Machine-learning estimates, not calculations

litharge-type SnO, N_O-Zr_Sn pair by ML-HSE06 -> binding energy (positive if they attract) (N_O(-1) + Zr_Sn(0) + h⁺ → N_O–Zr_Sn(0)) 0.21 eV
α-Al2O3 in R-3c, nearest-neighbor pair of molybdenum substituting for aluminum and a Mo_Al substitution by ML-HSE06 -> binding energy (positive if they attract) (Fermi level at the conduction band's bottom) 0.46 eV
α-quartz SiO2, complex of substitutional As on the Si sublattice and a Hf atom occupying a Si site by ML-estimated HSE06 -> binding energy (positive if they attract) (As_Si(+1) + Hf_Si(0) → As_Si–Hf_Si(+1)) 0.26 eV
bixbyite In2O3, Cu_i defect and the Mn-on-In substitution side by side by estimated HSE06 -> equilibrium binding energy at the host's own trapped hole's level -0.84 eV
diamond-cubic Ge, nearest-neighbor pair of N on the Ge site and an Ag_Ge substitution by ML-estimated HSE06 -> binding energy (attraction positive) for Ag_Ge(-1) + N_Ge(0) → Ag_Ge–N_Ge(-1) 1.65 eV
4H-SiC, one I atom in place of a host Si atom and an extra N atom between lattice sites side by side by estimated HSE06 -> binding energy associated with I_Si(+2) + N_i(0) → I_Si–N_i(+2) 1.48 eV
alpha-GaN, defect pair of a F dopant on a N site and vanadium at an interstitial site by surrogate HSE06 -> pairing energy (F_N[0] + vanadiumᵢ[+] ⇌ (F_N-vanadiumᵢ)[+], isolated defects minus complex) 1.11 eV
monoclinic HfO2, F occupying one O site immediately neighbouring substitutional Br on the O site by ML-HSE06 -> fixed-charge binding energy for Br_O(+3) + F_O(+1) → Br_O–F_O(+4) -0.46 eV
hafnon (HfSiO4), Ge at a Si site next to La substituting for Si by surrogate HSE06 -> binding energy (positive if they attract) (Ge_Si(0) + La_Si(0) → Ge_Si–La_Si(0)) 0.09 eV
cubic BN, C_N-Ca_B complex by ML-HSE06 -> charge-neutral pair binding energy 1.48 eV
zinc-blende GaSb in F-43m, Hf replacing a Ga atom paired with a Cl_i interstitial by ML-estimated HSE06 -> binding energy of the +2 complex 0.06 eV
zinc-blende GaAs, complex of Hf at a Ga site and Zn replacing a Ga atom by ML-estimated HSE06 -> binding energy (positive if they attract) (Hf_Ga(+1) + Zn_Ga(-1) → Hf_Ga–Zn_Ga(0)) 0.32 eV
rutile SnO2, one Be atom in place of a host Sn atom with Re on the Sn sublattice as its nearest neighbour by ML-HSE06 -> binding energy (positive if they attract) (Be_Sn(-1) + Re_Sn(+3) → Be_Sn–Re_Sn(+2)) 1.83 eV
zinc-blende BAs, copper atom occupying a boron site next to a sodium atom occupying a boron site by estimated HSE06 -> binding energy of the -3 complex -0.31 eV
zinc-blende InP in F-43m, Si on P's site next to interstitial vanadium (V, which isn't a vacancy) by ML-estimated hybrid DFT (HSE06) -> binding energy of the complex (positive means attraction) for Fermi level at the valence band maximum 1.24 eV
wurtzite BeO in P63mc, Y on Be's site next to a vacancy of Be by ML-HSE06 -> binding energy for Y_Be(+1) + v_Be(-1) → Y_Be–v_Be(0) 1.77 eV
monoclinic ZrO2 in P21/c, Si_Zr-W_Zr pair by ML-predicted HSE06 -> binding energy (positive if they attract) (Si_Zr(+1) + W_Zr(+2) → Si_Zr–W_Zr(+3)) 0.26 eV
rutile GeO2, complex of a Li_Ge substitution and a tungsten atom occupying a germanium site by ML-HSE06 -> binding energy in the neutral charge state 5.99 eV
3C-GaP, complex of vanadium at an interstitial site and O at an interstitial site by estimated HSE -> complex binding energy (O_{i}⁰ + vanadium_{i}⁰ ⇌ (O_{i}-vanadium_{i})⁰, positive means attraction) 0.47 eV
MgO in Fm-3m, complex of a single O interstitial and one Zr atom in place of a host Mg atom at nearest-neighbour separation by surrogate HSE06 -> association energy for Zr_Mg(0) + O_i(-2) → Zr_Mg–O_i(-2) 0.85 eV
cubic diamond (C), Si in place of one C atom next to a Cr atom at an interstitial site by ML-HSE06 -> binding energy (positive if they attract) (Si_C(0) + Cr_i(+1) → Si_C–Cr_i(+1)) 0.35 eV
rutile TiO2, Ta_Ti substitution paired with an extra, interstitial Be atom by estimated HSE06 -> fixed-charge binding energy (q = +1) 0.04 eV
HfZrO4 in Pc, Ge_Hf-Ge_Zr pair, an ordered alloy by ML-HSE06 -> stabilization energy of the pair in Ge_Hf(0) + Ge_Zr(-2) → Ge_Hf–Ge_Zr(-2) 0.39 eV
wurtzite ZnO, Ge_Zn substitution next to La in place of one Zn atom by ML-estimated HSE06 -> binding energy (positive if they attract) (Ge_Zn(0) + La_Zn(+1) → Ge_Zn–La_Zn(+1)) 0.2 eV